# Neural-network predictions for known or invented materials (not calculations)

Calculations on trigonal RhSrSbO6 (#149) with ML-r²SCAN yield an electronic permittivity by r2SCAN of 6.2. With ML-HSE06 + spin-orbit coupling, we obtain for GaAs0.75P0.0625Sb0.1875/Al0.4375Ga0.5625As on GaAs(001) (remark: this method failed a lab check) a hole barrier from the first layer into the second of 0.5 eV. With ML-r²SCAN+rVV10, we obtain for a dilute Sc dopant in hexagonal carbon (#194) a heat of solution from its element of 5.1 eV. With ML-r²SCAN+rVV10, we obtain for Fm-3m NbN(100) on P-3m1 SrMg2As2(0001) (remark: this method failed a lab check) a work of separation of 1.0 J/m². Calculations on the Ni–Ge exchange defect in rhombohedral Ni2YGe (#166) (charge: 0) with ML-r²SCAN yield an energy to exchange two nearby atoms of 1.4 eV. Calculations on a hexagonal CrSb (0001)/CaCu2Se2 (101) (Pnma) stack, coincidence cell 2 with ML-r²SCAN+rVV10 (remark: this method failed a lab check) yield a work of separation of 1.7 J/m². With ML-r²SCAN, we obtain for amorphous Sc0.53Hf0.47O1.73 (remark: a learned potential made the glass) a static dielectric constant of 20. With ML-r²SCAN+rVV10, we obtain for Fm-3m Ag(111) on Fm-3m Rb2PtCl6(100) (remark: this method failed a lab check) a work of separation of 0.2 J/m².